Properties predicted by machine learning for real and hypothetical materials:

compound & symmetry & case & theory & diffusion energy barrier [eV] \\
\hline
SrTa(PO4)2 & C2/m & Sr migration by the vacancy mechanism, charge: 2, path: the easiest & ML-HSE06 on a learned potential's paths & 1.82 \\
orthorhombic ZnAu3Sr2 & Fmmm & zinc interstitial migration, path: the easiest & ML-r2SCAN on a learned potential's paths & 0.35 \\